Surrogate-model predictions

polar orthorhombic HfO2, substitutional Y on the Hf site in the first coordination shell of Lu at a site normally held by Hf by surrogate HSE06 (remark: shallow levels aren't counted) -> +1/0 thermodynamic level below the CBM 5.6 eV